A fitted model's guesses (not simulated directly):

## hexagonal AlIr<sub>6</sub>Sn<sub>4</sub> (P-6m2, #187)
ML-r²SCAN results
elastic constant (C11): 281 GPa

## cubic CsPb<sub>26</sub>Se<sub>26</sub>Br (Fm-3m, #225)
ML-r²SCAN results
elastic constant (C11): 90 GPa

## orthorhombic Rb<sub>2</sub>SeS<sub>2</sub> (Cmc2<sub>1</sub>, #36)
ML-r2SCAN+rVV10 results
elastic constant (C11): 41 GPa

## trigonal Ag<sub>2</sub>FeHoO<sub>4</sub> (P-3m1, #164)
ML-r2SCAN+U results
elastic constant (C11): 190 GPa

## Au2W3Co4 (P-3m1)
ML-r²SCAN results
elastic constant (C11): 358 GPa

## cubic La<sub>3</sub>Zn<sub>3</sub>Pt (Fm-3m, #225)
ML-r²SCAN results
elastic constant (C11): 88 GPa

## cubic GaSrAgIn (F-43m, #216)
ML-r²SCAN results
elastic constant (C11): 65 GPa

## tetragonal MnRuZn<sub>2</sub> (I4/mmm, #139)
ML-r²SCAN results
elastic constant (C11): 188 GPa